melt-quenched amorphous LaZrON (32.4 at.% La, 9.7 at.% Zr, 37.6 at.% O and 20.3 at.% N)
functional: ML-r2SCAN meta-GGA
remark: a learned potential made the glass
εs: 27.8

Ge4PbSe9S5 (space group #160)
functional: ML-HSE06 hybrid DFT
predicted electronic band gap: 1.80 eV